ZrF4 (P21/c) / ML-r²SCAN / effective mass of electrons: 2.61 mₑ
BaSiP2 (I4/mcm) / ML-r2SCAN+rVV10 / effective mass of electrons: 0.35 mₑ
C$_6$H$_{15}$N$_3$O$_7$ (C2/c) / ML-r2SCAN+rVV10 / effective mass of electrons: 8.2 mₑ
Ce$_2$NCl$_2$F (Ibam) / ML-r2SCAN+U / effective mass of electrons: 1.59 mₑ
AlZnON (Pmm2) / ML-r²SCAN / effective mass of electrons: 0.30 mₑ
In$_5$AgSe$_4$S$_4$ (P$\bar{4}$2m) / ML-r²SCAN / effective mass of electrons: 0.166 mₑ
BaSi$_2$S$_5$ (Fd$\bar{3}$m) / ML-r2SCAN+rVV10 / effective mass of electrons: 1.01 mₑ
AlBeY$_2$BO$_7$ (P2$_1$) / ML-r²SCAN / effective mass of electrons: 1.01 mₑ